Machine-learning estimates, not calculations

Ni3Ge(100) on perovskite CaSnO3(010); ML-r2SCAN+rVV10 (remark: this method failed a lab check: work of separation); ideal work of separation (W_sep) 2.55 J/m²
InP(100) on Ba2OTe(001); ML-r2SCAN+rVV10; ideal work of separation (W_sep) 0.52 J/m²
Cs(110) on Zr3AlN(021); ML-r2SCAN+rVV10; ideal work of separation (W_sep) 0.83 J/m²
V5Si3(110) on GaAs(110); ML-r2SCAN+rVV10 (remark: this method failed a lab check: work of separation); ideal work of separation (W_sep) 2.58 J/m²
Lu2Si2O7(110) on SnS2(0001); ML-r2SCAN+rVV10; ideal work of separation (W_sep) 0.25 J/m²
Pm-3m FeNi3(110) on R-3m B(10-11); ML-r2SCAN+rVV10 (remark: this method failed a lab check: work of separation); ideal work of separation (W_sep) 4.04 J/m²
TaSb2(001) on CuAu(110); ML-r2SCAN+rVV10; ideal work of separation (W_sep) 2.76 J/m²
Zr(0001) on Ta2O5(110) (B-type pentoxide structure); ML-r2SCAN+rVV10 (remark: this method failed a lab check: a work of adhesion's change between two substrates); separation work 2.53 J/m²
CuAu(001) on YMg(111); ML-r2SCAN+rVV10; ideal work of separation (W_sep) 3.58 J/m²
Li2CO3(001)/AgMg(110) interface; ML-r2SCAN+rVV10 (remark: this method failed a lab check: a work of adhesion's change between two substrates); separation work 0.43 J/m²
P6/mmm YSi2(10-11) on Cmcm ZrTe5(021); ML-r2SCAN+rVV10; ideal work of separation (W_sep) 0.69 J/m²
Pd2Si(10-10) on TiW(110) [bcc (110)]; ML-r2SCAN+rVV10; ideal work of separation (W_sep) 4.32 J/m²
C2/m Ni3Sn4(001) on P6/mmm AlB2(10-12); ML-r2SCAN+rVV10; ideal work of separation (W_sep) 2.21 J/m²
BaGeO3(001) on BaWO4(101); ML-r2SCAN+rVV10; ideal work of separation (W_sep) 0.68 J/m²
SrPd5(0001) on AlP(110); ML-r2SCAN+rVV10 (remark: this method failed a lab check: work of separation); ideal work of separation (W_sep) 2.55 J/m²
I41/a BaWO4(001) on Pnma Sr2Sn(001); ML-r2SCAN+rVV10; ideal work of separation (W_sep) 0.71 J/m²